Zr (space group P6₃/mmc), dilute Mn dopant
functional: ML-r2SCAN
E_sol relative to the pure solute element: 0.36 eV

Ta(110)/HfS₂ monolayer
functional: ML-r2SCAN+rVV10
work of separation without relaxation: 2.54 J/m²

Sc₃MoC₃ (space group Cmcm)
functional: ML-r2SCAN
compression modulus: 151 GPa

Na₂MnTiSe₄ (space group P2/m)
functional: ML-r2SCAN
E_f: -1.25 eV per atom